Rough figures, taken from calculations and perturbed at random

corundum Al2O3, hydrogen diffusing interstitially, 1+ charge state by approximate r²SCAN -> migration energy (E_m) for three-dimensional transport 1.07 eV
rutile TiO2, scandium–vacancy pair moving on the titanium sublattice, 5- charge state by approximate r²SCAN (remark: The guest and the vacancy have formal charges of one sign, so they may repel, and be kept together only by the definition) -> migration energy (E_m) for three-dimensional transport 2.36 eV
CaF2 in Fm-3m, Cu migration by the interstitial mechanism, fluorite-type, charge +1 by approximate r²SCAN -> migration energy (E_m) for three-dimensional transport 1.86 eV